Surrogate-model predictions

4H-SiC, S substituting for C next to Te on the Si sublattice
functional: ML-HSE06
complex binding energy, S_C(+2) + Te_Si(+2) → S_C–Te_Si(+4): -2.41 eV

monoclinic HfO2 [P21/c], substitutional Zr on the Hf site next to the As-on-Hf substitution
functional: surrogate HSE06
binding energy (positive if they attract) (As_Hf(-3) + Zr_Hf(0) → As_Hf–Zr_Hf(-3)): 0.11 eV